amorphous Hf68Si22Ta10 oxide
functional: ML-r²SCAN
remark: a learned potential made the glass
static dielectric constant: 14

amorphous 54HfO2·31SiO2·14.9Y2O3
functional: ML-r²SCAN
remark: a learned potential made the glass
static dielectric constant: 14

amorphous La48Si31Zr21 oxide
functional: ML-r²SCAN
remark: a learned potential made the glass
static dielectric constant: 18

amorphous Hf35C25N36H4 (density 2.238 g/cm³)
functional: ML-r²SCAN
remark: a learned potential made the glass
static dielectric constant: 18

amorphous In65Si23Co12 oxide
functional: ML-r²SCAN
remark: a learned potential made the glass
static dielectric constant: 13

amorphous Si0.42Ta0.23B0.23Al0.12O0.776N0.776
functional: ML-r²SCAN
remark: a learned potential made the glass
static dielectric constant: 9

amorphous Ga86Zn14 oxide
functional: ML-r²SCAN
remark: a learned potential made the glass
static dielectric constant: 11

amorphous Nb53B38Zr9 oxide
functional: ML-r²SCAN
remark: a learned potential made the glass
static dielectric constant: 14

amorphous Ta44Te35Se21
functional: ML-r²SCAN
remark: a learned potential made the glass
static dielectric constant: 19

amorphous 77.3ZrO2·22.7Y2O3
functional: ML-r²SCAN
remark: a learned potential made the glass
static dielectric constant: 22

amorphous Sn58Zn26La10Al6 oxide
functional: ML-r²SCAN
remark: a learned potential made the glass
static dielectric constant: 15

amorphous Zr0.84Al0.13Sc0.03O0.768N0.768
functional: ML-r²SCAN
remark: a learned potential made the glass
static dielectric constant: 27

amorphous 25Ga2O3·45ZnO·30GeO2
functional: ML-r²SCAN
remark: a learned potential made the glass
static dielectric constant: 11

amorphous Y61Hf29Nb10 oxide
functional: ML-r²SCAN
remark: a learned potential made the glass
static dielectric constant: 20

amorphous Si22Ge4S50Te24
functional: ML-r²SCAN
remark: a learned potential made the glass
static dielectric constant: 8

amorphous 23Nb2O5·41.9WO3·12.2La2O3·23TiO2
functional: ML-r²SCAN
remark: a learned potential made the glass
static dielectric constant: 17

amorphous Ni55Hf38Ba7 oxide
functional: ML-r²SCAN
remark: a learned potential made the glass
static dielectric constant: 16

amorphous 20.5La2O3·34.9SiO2·34.9HfO2·9.6WO3
functional: ML-r²SCAN
remark: a learned potential made the glass
static dielectric constant: 15

amorphous As6Te14Se80
functional: ML-r²SCAN
remark: a learned potential made the glass
static dielectric constant: 12

amorphous 55Al2O3·33Nb2O5·12Bi2O3
functional: ML-r²SCAN
remark: a learned potential made the glass
static dielectric constant: 15

amorphous 45.1ZrO2·32.9TiO2·15.9Ga2O3·6.1Al2O3
functional: ML-r²SCAN
remark: a learned potential made the glass
static dielectric constant: 19

amorphous 62.6HfO2·25.7TiO2·7.3Lu2O3·4.5Ta2O5
functional: ML-r²SCAN
remark: a learned potential made the glass
static dielectric constant: 20

amorphous (La2O3)0.51(In2O3)0.49
functional: ML-r²SCAN
remark: a learned potential made the glass
static dielectric constant: 21

amorphous 37In2O3·47.9SnO2·15.1SiO2
functional: ML-r²SCAN
remark: a learned potential made the glass
static dielectric constant: 14

amorphous Hf37La33Zr25Y5 oxide
functional: ML-r²SCAN
remark: a learned potential made the glass
static dielectric constant: 22

amorphous Zr57Se43
functional: ML-r²SCAN
remark: a learned potential made the glass
static dielectric constant: 19

amorphous Ga51Sb18S31
functional: ML-r²SCAN
remark: a learned potential made the glass
static dielectric constant: 19

amorphous Hf0.69Al0.31O1.411N0.289
functional: ML-r²SCAN
remark: a learned potential made the glass
static dielectric constant: 18

amorphous Ge27Se34O39
functional: ML-r²SCAN
remark: a learned potential made the glass
static dielectric constant: 7.0

amorphous S29Sn71
functional: ML-r²SCAN
remark: a learned potential made the glass
static dielectric constant: 31

amorphous 47.3HfO2·21.2Ga2O3·31.5ZrO2
functional: ML-r²SCAN
remark: a learned potential made the glass
static dielectric constant: 18

amorphous (SiO2)0.93(Ga2O3)0.048(Al2O3)0.021
functional: ML-r²SCAN
remark: a learned potential made the glass
static dielectric constant: 4.2